Estimates for ideal, clean interfaces

With estimated r2SCAN+rVV10, we obtain for Fe4N (100) on a RuSe2 (100) substrate (remark: this method failed a lab check: work of separation) a work of interfacial separation of 2.91 J/m^2.
With estimated r2SCAN+rVV10, we obtain for Ta3S2 (010) on a CaMg2Bi2 (10-11) substrate (remark: this method failed a lab check: work of separation) a work of interfacial separation of 0.53 J/m^2.
Calculations on Nb2B3 (010) on a WTe2 (001) substrate with estimated r2SCAN+rVV10 yield a work of interfacial separation of 1.67 J/m^2.
With estimated r2SCAN+rVV10, we obtain for R-3m HgIn(11-20) on P42/mnm TiO2(100) (remark: this method failed a lab check: work of separation) a work of interfacial separation of 0.65 J/m^2.
Calculations on CuZn(110) on NbSi2(0001) (C40 structure) with estimated r2SCAN+rVV10 (remark: this method has passed no lab check, and failed one on pairs that react) yield a work of separation (WoS) of 3.15 J/m^2.
With estimated r2SCAN+rVV10, we obtain for K (110) on a CdP2 (100) substrate (remark: this method failed a lab check: work of separation) a work of interfacial separation of 0.66 J/m^2.
Calculations on HfW2 (100) on a NbO (100) substrate with estimated r2SCAN+rVV10 yield a work of interfacial separation of 4.22 J/m^2.
Calculations on BaH2 (001) on a HfSiO4 (100) substrate with estimated r2SCAN+rVV10 yield a work of interfacial separation of 0.84 J/m^2.
With estimated r2SCAN+rVV10, we obtain for Cu3Sn (100) on a Co2MnSi (110) substrate a work of interfacial separation of 3.08 J/m^2.
With estimated r2SCAN+rVV10, we obtain for P63/mmc Mg(10-11) on Pnma LaScO3(100) (remark: this method failed a lab check: work of separation) a work of interfacial separation of 1.03 J/m^2.
Calculations on cubic HfO2 (110) on a Cs2PtCl6 (110) substrate with estimated r2SCAN+rVV10 yield a work of interfacial separation of 0.44 J/m^2.
Calculations on ErMg (100) on a Pd (100) substrate with estimated r2SCAN+rVV10 yield a work of interfacial separation of 4.58 J/m^2.